Properties predicted by machine learning for real and hypothetical materials (not simulated directly):

With ML-r2SCAN+rVV10 with HSE06 band edges, we obtain for monolayer SnSe2 on Cu(110) (remark: this method failed a lab check) an electron barrier of 0.22 eV.

With ML-r2SCAN+rVV10, we obtain for B₀.₆₂Zr₀.₃₈O₁.₀₂₉N₀.₄₄₁ glass (remark: a learned potential made the glass) a Young's modulus of 101 GPa.

Calculations on Er₂Cu₂Al (space group Immm) with ML-r2SCAN yield a bulk modulus of 86 GPa.

Calculations on PtSn (101̄0) (P6₃/mmc) on Ge₂Sb₂Te₅ (0001) (P3̄m1) with ML-r2SCAN+rVV10 with HSE06 band edges (remark: this method failed a lab check) yield an electron barrier of 0.02 eV.

With ML-r2SCAN, we obtain for V₉GaGeSi (space group Pmm2) a plasma frequency of 2.73 eV.

Calculations on SrCr₂SnO₆ (space group R3) with ML-r2SCAN and HSE06 yield a static permittivity of 12.4.

Calculations on Si₀.₅₄Sc₀.₂₅La₀.₂₁O₀.₉₂₂N₀.₅₆₅ glass with ML-HSE06 (remark: a learned potential made the glass) yield an estimated gap with tail states of 4.17 eV.

Calculations on lead(II) metavanadate (PbV₂O₆) (space group C2/m) (temperature: 300) with ML-r2SCAN yield a mean lattice thermal conductivity with one isotope of each element at 300 K by the Boltzmann equation in r2SCAN of 2.17 W/(m K).

Calculations on the (312̄) facet of Ge₂Bi₅ (space group C2/m) with ML-r2SCAN yield an adsorption energy of H by r2SCAN of 0.30 eV.

With ML-HSE06, we obtain for Ra₃Mo₂S₉ (space group C2/c) an electronic permittivity of 6.14.

With ML-HSE06, we obtain for SiSeO (space group C2/m) an estimated band gap of 3.93 eV.

Calculations on the AlSnTe bilayer with ML-r2SCAN+rVV10 (remark: this method failed a lab check) yield a work of separation of 0.234 J/m².